Estimated by a model fitted to DFT

Within ML-estimated r²SCAN+rVV10, P6$_{3}$/mmc Tm(0001) on top of P4/mmm PdHg(110) is found to have an interface separation energy of 3.15 J/m^2.

Im$\bar{3}$m Mo(100) on top of Cmcm CaSO$_{4}$(001) was studied in ML-estimated r²SCAN+rVV10 (remark: this method failed a lab check: work of separation), where its interface separation energy equals 0.7 J/m^2.